Machine-learning estimates, not calculations

Within surrogate r2SCAN+rVV10, Li(110) on a V-terminated V$_{3}$Si(111) (A15 structure) substrate (remark: this method has passed no lab check, and failed one on pairs that react) is found to have an interfacial work of separation of 2.1 J/m².

Tl(0001) on a B-terminated NbB$_{2}$(0001) (aluminium diboride structure) substrate was studied in surrogate r2SCAN+rVV10 (remark: this method has passed no lab check, and failed one on pairs that react), where its interfacial work of separation equals 1.5 J/m².

Ti$_{2}$C(100) (Fd$\bar{3}$m) grown on FePt(001) (P4/mmm) was studied in surrogate r2SCAN+rVV10, where its interfacial work of separation equals 4.1 J/m².

Within surrogate r2SCAN+rVV10, NbN(10$\bar{1}$0) (P$\bar{6}$m2) grown on TiIr$_{3}$(100) (Pm$\bar{3}$m) is found to have an interfacial work of separation of 3.6 J/m².

Fm-3m Cu(100) on Im-3m Ta(110) was studied in surrogate r2SCAN+rVV10, where its interfacial work of separation equals 4 J/m².

P63/mmc NiSb(10-10) on Fm-3m Ir2P(111) was studied in surrogate r2SCAN+rVV10, where its interfacial work of separation equals 2 J/m².

Within surrogate r2SCAN+rVV10, Li(111) (Im$\bar{3}$m) grown on Dy(10$\bar{1}$1) (P6$_{3}$/mmc) is found to have an interfacial work of separation of 1.3 J/m².

P6/mmm YB2(10-10) on Pm-3m Ni3Si(111) was studied in surrogate r2SCAN+rVV10, where its interfacial work of separation equals 4.5 J/m².

Within surrogate r2SCAN+rVV10, Fm-3m Au(111) on Cmcm BaCu4S3(010) (remark: this method failed a lab check: work of separation) is found to have an interfacial work of separation of 0.7 J/m².

Within surrogate r2SCAN+rVV10, P63/mmc Ti2AlC(0001) on I4/mcm W5Si3(101) is found to have an interfacial work of separation of 4.5 J/m².

Within surrogate r2SCAN+rVV10, P63/mmc Mg(10-11) on R-3m KLaO2(10-14) (remark: this method failed a lab check: work of separation) is found to have an interfacial work of separation of 0.5 J/m².

Within surrogate r2SCAN+rVV10, RbErO$_{2}$(10$\bar{1}$4) (R$\bar{3}$m) grown on Ba$_{2}$ZnBi$_{2}$(010) (Ibam) is found to have an interfacial work of separation of 0.6 J/m².

Ta$_{2}$GaC(0001) (P6$_{3}$/mmc) grown on CoAl(111) (Pm$\bar{3}$m) was studied in surrogate r2SCAN+rVV10, where its interfacial work of separation equals 5.3 J/m².

Within surrogate r2SCAN+rVV10, PtSb(10$\bar{1}$0) (P6$_{3}$/mmc) grown on WS$_{2}$(0001) (P6$_{3}$/mmc) (remark: this method failed a lab check: work of separation) is found to have an interfacial work of separation of 0.3 J/m².

Rh(100) (Fm$\bar{3}$m) grown on Rb$_{3}$AuO(110) (Pm$\bar{3}$m) was studied in surrogate r2SCAN+rVV10 (remark: this method failed a lab check: work of separation), where its interfacial work of separation equals 0.6 J/m².

Pm-3m ZrRu(100) on C2/m Y2Si2O7(010) was studied in surrogate r2SCAN+rVV10 (remark: this method failed a lab check: work of separation), where its interfacial work of separation equals 1.7 J/m².